- film of Zr2Rh on β-Ga2O3 (-201): ML-r2SCAN with HSE06 band edges (remark: this method failed a lab check) electron barrier -0.24 eV
- film of zirconium on O-terminated diamond (110): ML-r2SCAN with HSE06 band edges (remark: this method failed a lab check) electron barrier 3.44 eV
- film of HfPt3 on 4H-SiC (0001): ML-r2SCAN with HSE06 band edges (remark: this method failed a lab check) electron barrier 1.74 eV
- YC2 on SiGe(110): ML-r2SCAN with HSE06 band edges (remark: this method failed a lab check) electron barrier 0.68 eV